{"formula": "BiLuO₄", "sg": "P2/c", "xc": "ML-r2SCAN meta-GGA", "remark": "without LO-TO splitting", "highest phonon wavenumber at q = 0 (without LO–TO splitting) [cm^-1]": 648}
{"formula": "BiAg₂Ti₅ (102)", "sg": "I4/mcm", "xc": "ML-r²SCAN+rVV10", "E_vac − EF [eV]": 3.94}